Machine-learning estimates, not calculations

Within surrogate HSE06, a nearest-neighbor pair of interstitial Fe and Fe substituting for Ga in InGaZnO4 (P2/m) (an ordered alloy) (remark: shallow levels aren't counted) is found to have a transition level for +1/0 relative to the VBM of 2.33 eV. The nearest-neighbour pair of the N_O substitutional defect and one Na atom in place of a host Hf atom in polar orthorhombic HfO2 was studied in surrogate HSE06, where its binding energy of the complex formed via N_O(+3) + Na_Hf(-1) → N_O–Na_Hf(+2) equals 3.25 eV. A single Cu atom replacing Al in the first coordination shell of a single S atom replacing O in theta-Al2O3 (C2/m) was studied in estimated HSE06, where its binding energy when E_F lies at the valence band's top equals 3.25 eV. Within ML-estimated r2SCAN, C migration by the vacancy mechanism in Cu (Fm-3m) (fcc, on Cu's site, paired with a vacancy of Cu) is found to have a migration barrier of 1.03 eV. Mg substituting for Ge directly beside an extra Cu atom between lattice sites in quartz-type GeO2 was studied in ML-estimated HSE06, where its binding energy (positive if they attract) (Mg_Ge(0) + Cu_i(+1) → Mg_Ge–Cu_i(+1)) equals 1.75 eV. The 1NN complex of the Ge-on-Si substitution with interstitial Cl in diamond cubic Si (Fd-3m) was studied in ML-predicted HSE06 (remark: shallow levels aren't counted), where its ε(+1/0) above the valence band maximum equals 1.07 eV. Within estimated HSE06, the Cu_i defect adjacent to Sc occupying one Zr site in monoclinic ZrO2 (P21/c) is found to have a binding energy (positive if they attract) (Sc_Zr(0) + Cu_i(+2) → Sc_Zr–Cu_i(+2)) of 0.86 eV. Within estimated HSE06, a Zr_Al substitution beside rhenium replacing an aluminum atom in wurtzite AlN (remark: shallow levels aren't counted) is found to have a location of ε(+3/+2) above the valence band edge of 1.55 eV.